Estimated by a model fitted to DFT

## Fd-3m TiW(111) [bcc (111)]/Pm-3m AuZn(111)
surrogate r2SCAN+rVV10 results
work of separation: 4.27 J/m²

## P4/mmm NbIr(100) on C2/m As2Te3(201)
surrogate r2SCAN+rVV10 results
remark: this method failed a lab check: work of separation
work of separation: 2.93 J/m²

## Fm-3m Ag(110)/Imma NiFe2O4(100) [spinel (110)]
surrogate r2SCAN+rVV10 results
remark: this method failed a lab check: work of separation
work of separation: 1.27 J/m²

## Fm-3m Ag(110)/Pm-3m SrTiO3(100)
surrogate r2SCAN+rVV10 results
remark: this method failed a lab check: work of separation
work of separation: 1.05 J/m²

## P-62m Pd2Si(11-21)/P63/m Nb3Te4(10-10)
surrogate r2SCAN+rVV10 results
work of separation: 1.52 J/m²

## Fm-3m AgCl(100) on C2/m In2Ge2O7(110)
surrogate r2SCAN+rVV10 results
work of separation: 0.75 J/m²

## P-6m2 WC(10-10)/Cmcm Sr3Sn2O7(100)
surrogate r2SCAN+rVV10 results
remark: this method failed a lab check: work of separation
work of separation: 0.66 J/m²

## Fm-3m Pt(111) on Im-3m Cr(111)
surrogate r2SCAN+rVV10 results
work of separation: 5.33 J/m²

## Pm-3m LuPd(111)/P63/mmc Re(0001)
surrogate r2SCAN+rVV10 results
work of separation: 3.34 J/m²

## P6/mmm ThNi2(0001)/C2/m Ca3V2O8(100)
surrogate r2SCAN+rVV10 results
remark: this method failed a lab check: work of separation
work of separation: 1.29 J/m²

## Im-3m Na(111)/R-3m Pt3Te4(0001)
surrogate r2SCAN+rVV10 results
work of separation: 0.92 J/m²

## Pm-3m YbIn(100) on C2/c Bi2Ti4O11(100)
surrogate r2SCAN+rVV10 results
remark: this method failed a lab check: work of separation
work of separation: 2.25 J/m²

## P-6m2 WN(0001) on Pm-3m Pd3Sn(100)
surrogate r2SCAN+rVV10 results
work of separation: 4.83 J/m²

## Pnma NiSi(111) on Pm-3m LuMg(100)
surrogate r2SCAN+rVV10 results
work of separation: 3.76 J/m²

## Fm-3m Pt(110) on Pm-3m ScPd3(110)
surrogate r2SCAN+rVV10 results
work of separation: 5.25 J/m²

## Fm-3m Au(111) on Pmmn TaNi3(100)
surrogate r2SCAN+rVV10 results
work of separation: 3.53 J/m²

## Fd-3m C(111) on Fm-3m PbS(100)
surrogate r2SCAN+rVV10 results
work of separation: 2.04 J/m²

## Pm-3m RuAl(100)/Fm-3m Ni(100)
surrogate r2SCAN+rVV10 results
work of separation: 4.67 J/m²

## Pmmn Cu3Al(021)/P21212 Pd7Se4(110)
surrogate r2SCAN+rVV10 results
work of separation: 2.51 J/m²

## R-3m PtCoO2(01-12)/Pnma SrH2(011)
surrogate r2SCAN+rVV10 results
remark: this method failed a lab check: work of separation
work of separation: 1.84 J/m²

## Pm-3m ScPd3(111)/P63/mmc Mg(0001)
surrogate r2SCAN+rVV10 results
work of separation: 2.63 J/m²

## Cmcm YSi(010) on P-3m1 La2O3(01-11)
surrogate r2SCAN+rVV10 results
remark: this method failed a lab check: work of separation
work of separation: 1.31 J/m²

## Ccce AuSn4(010)/P63/mmc Hf(10-10)
surrogate r2SCAN+rVV10 results
work of separation: 2.8 J/m²

## Pm-3m NiAl(110)/P6/mmm LaZn5(10-10)
surrogate r2SCAN+rVV10 results
work of separation: 2.31 J/m²

## P63/mmc Mg(10-11)/P63/mmc Co(0001)
surrogate r2SCAN+rVV10 results
work of separation: 2.69 J/m²

## film of Pd(001) on CaCO3(10−14) (calcite type)
surrogate r2SCAN+rVV10 results
remark: this method failed a lab check: a work of adhesion's change between two substrates
work of separation: 0.77 J/m²

## P4/mbm Mo3B2(201)/Pm-3m Ni3Si(110)
surrogate r2SCAN+rVV10 results
work of separation: 5.12 J/m²

## Fm-3m LiF(100)/P-4m2 AlInP2(100) [zincblende (110)]
surrogate r2SCAN+rVV10 results
work of separation: 0.31 J/m²

## Pnma LaYO3(100)/P-4m2 AlInAs2(100) [zincblende (110)]
surrogate r2SCAN+rVV10 results
work of separation: 1.97 J/m²

## film of Pt3Sn(111) on TiSi2(001) (C54 structure)
surrogate r2SCAN+rVV10 results
remark: this method has passed no lab check, and failed one on pairs that react
work of separation: 3.69 J/m²

## Pnnm CuSe2(010) on Pmn21 Cu2CdSiS4(010)
surrogate r2SCAN+rVV10 results
remark: this method failed a lab check: work of separation
work of separation: 0.29 J/m²

## I41/a SrWO4(001)/P63mc GaN(11-20)
surrogate r2SCAN+rVV10 results
work of separation: 1.6 J/m²